Surrogate-model predictions

{"formula": "HfSiO4", "sg": "I41/amd", "case": "B on the Si sublattice with Zn at a site normally held by Si as its nearest neighbour", "xc": "ML-HSE06", "remark": "shallow levels aren't counted", "transition level for +1/0 relative to the VBM [eV]": 0.71}
{"formula": "wurtzite ZnO", "case": "nearest-neighbor pair of interstitial fluorine and a C_O substitution", "xc": "ML-estimated HSE06", "remark": "shallow levels aren't counted", "E(0/-1) − E_VBM [eV]": 1.95}
{"formula": "monoclinic HfO2", "sg": "P21/c", "case": "B at a site normally held by Hf immediately neighbouring a vacant O site", "xc": "ML-estimated HSE06", "remark": "shallow levels aren't counted", "transition level above valence band (+2/+1) [eV]": 0.63}
{"formula": "m-ZrO2", "case": "single Ba atom replacing Zr and Sn substituting for Zr on neighbouring sites", "xc": "surrogate HSE06", "remark": "shallow levels aren't counted", "E(0/-2) − E_VBM [eV]": 1.74}
{"formula": "α-quartz SiO2", "sg": "P3221", "case": "nearest-neighbour configuration of Sr occupying one Si site and a single B atom replacing Si", "xc": "estimated HSE06", "remark": "shallow levels aren't counted", "ε(-1/-2) referenced to the valence band edge [eV]": 3.55}
{"formula": "zinc-blende GaAs", "case": "Zn on the Ga site paired with a F_i interstitial", "xc": "estimated HSE06", "remark": "shallow levels aren't counted", "transition level for 0/-2 relative to the VBM [eV]": 0.61}
{"formula": "CuAu-type InGaAs2", "case": "V_Ga vacancy beside Fe in place of one Ga atom, an ordered alloy", "xc": "estimated HSE06", "remark": "shallow levels aren't counted", "transition level above valence band (0/-1) [eV]": 0.08}
{"formula": "bixbyite In2O3", "sg": "Ia-3", "case": "nearest-neighbor pair of sodium in place of one indium atom and lithium substituting for indium", "xc": "ML-predicted HSE06", "remark": "shallow levels aren't counted", "-2/-3 charge-state transition energy above the VBM [eV]": 1.93}